Output of a DFT surrogate for possibly hypothetical materials (not first-principles results):

At the ML-r²SCAN+rVV10 with HSE06 band edges level, CsPbBr3(010) [Pnma] covered by SrIn2O4(001) [Pnma] shows a VBO (SrIn2O4 − CsPbBr3) of -2.1 eV.
At the ML-r²SCAN+rVV10 level, Ni(001)/matlockite-type LaOBr(001) (remark: this method failed a lab check) shows a work of separation W_sep of 0.7 J m-2.
According to ML-HSEsol, ZnBeO2 (I-42d) (remark: without LO-TO splitting) has a highest-frequency Γ mode without LO–TO splitting of 765 cm-1.
At the ML-DFT-r2SCAN level, the (10-11) surface of V6Nb (R-3) shows a surface energy per unit area of 2.6 J m-2.
According to ML-r²SCAN+rVV10, melt-quenched amorphous La29.3Al7.7Y5.5O44.8N12.6 (remark: a learned potential made the glass) has a density ρ of 5.7 g/cc.
According to ML-DFT-r2SCAN, an Y2O2Se(0001) slab (P-3m1) has a VBM depth below vacuum of 4.8 eV.
At the ML model of the study of a defect (r²SCAN, against HSE06's band edges) level, a H interstitial defect (H_i) in Cu3PSe2S2 (Pmn21) (remark: further charges may be stable) shows a defect formation energy at mid-gap under the most favorable growth conditions of 1.7 eV.
At the ML-optB86b-vdW level, Ce8V12C5N5 (R-3m) shows a formation energy per atom of -0.8 eV per atom.